Estimates for ideal, clean interfaces

| Crystal | Functional | Remark | Work of separation (WoS) [J/m²] |
|---|---|---|---|
| Pb(100) on a SrN$_{2}$O$_{6}$(100) substrate | ML-estimated r2SCAN+rVV10 | this method failed a lab check: work of separation | 0.3 |